Machine-learning estimates, not calculations

YOF in R-3m, W migration by the interstitial mechanism, rhombohedral, charge +6 | surrogate r²SCAN | migration barrier: 2.49 eV
HfZrO4 in Pc, Fe migration by the interstitial mechanism, ordered ferroelectric, charge +3 | ML-estimated r²SCAN | migration barrier: 2.43 eV
wurtzite ZnO, interstitial Co diffusion, triply positive | estimated r²SCAN | migration barrier: 1.23 eV
bulk 2H-WSe2, interstitial Pt diffusion, doubly positive | ML-estimated r²SCAN | migration barrier: 1.29 eV
InGaZnO4 in P2/m, Ti migration by the interstitial mechanism, ordered crystalline, charge +1 | ML-predicted HSE | migration barrier: 1.11 eV
Si3N4 in P63/m, Ti migration by the interstitial mechanism, β-phase, charge +3 | estimated r²SCAN | migration barrier: 0.7 eV
ZnSe in F-43m, Au migration by the interstitial mechanism, zinc-blende, charge +1 | ML-estimated r²SCAN | migration barrier: 0.45 eV
MoS2 in P63/mmc, Sb migration by the interstitial mechanism, bulk 2H, charge +3 | surrogate r²SCAN | migration barrier: 1.4 eV
SnO2 in P42/mnm, Cd migration by the interstitial mechanism, rutile, charge +2 | estimated HSE | migration barrier: 0.19 eV
bulk 2H-WS2, interstitial Hf diffusion, net charge +4 | ML-estimated r²SCAN | migration barrier: 1.54 eV
bixbyite Sc2O3, interstitial W diffusion, triply positive | ML-predicted r²SCAN | migration barrier: 2.32 eV
CaF2 in Fm-3m, Au migration by the interstitial mechanism, fluorite-type, charge -1 | ML-predicted HSE | migration barrier: 1.13 eV
diamond-cubic Si, interstitial Cr diffusion, net charge 0 | ML-r²SCAN | migration barrier: 1 eV
ZnTe in F-43m, C migration by the interstitial mechanism, zinc-blende, charge -2 | ML-r²SCAN | migration barrier: 0.77 eV
zinc-blende CdTe, interstitial Pd diffusion, doubly positive | surrogate r²SCAN | migration barrier: 0.57 eV
SiC in P63mc, Ti migration by the interstitial mechanism, 4H, charge 0 | estimated HSE | migration barrier: 2.67 eV